Estimated by a model fitted to DFT

crystal & method & remark & W_sep [J/m²] \\
\hline
cubic TiRu(100) on tetragonal Ni3P(100) & estimated r2SCAN+rVV10 & - & 5.15 \\
brownmillerite Ba2In2O5(100) on cubic SrZrO3(110) & estimated r2SCAN+rVV10 & - & 2.1 \\
olivine-type Ca2GeO4(101) on orthorhombic Ag3PS4(100) & estimated r2SCAN+rVV10 & - & 1.07 \\
tetragonal Na2HgO2(110) on cubic KMgF3(110) & estimated r2SCAN+rVV10 & - & 0.54 \\
bcc W(110) on D03 LaMg3(100) & estimated r2SCAN+rVV10 & - & 2.66 \\
tetragonal TiAl3(001) on rhombohedral Sr2NBr(10-11) & estimated r2SCAN+rVV10 & this method failed a lab check: work of separation & 0.72 \\
tetragonal InGaAs2(100) [zincblende (110)] on trigonal BaMg2Bi2(0001) & estimated r2SCAN+rVV10 & - & 0.79 \\
orthorhombic Ru5Si3(110) on tetragonal HgCdTe2(100) [zincblende (110)] & estimated r2SCAN+rVV10 & this method failed a lab check: work of separation & 1.98 \\